Learned estimates of DFT results for possibly hypothetical materials

formula, symmetry, functional, result
RhGa contact on 6H-SiC(0001), -, ML-r2SCAN, interface energy per unit area 1.48 J/m²
Ca3AlAs3, #62, "ML-HSE06 with spin-orbit coupling where it matters, averaged at 300 K, over all directions", ⟨mh*⟩ (HSE06) 0.57 m_0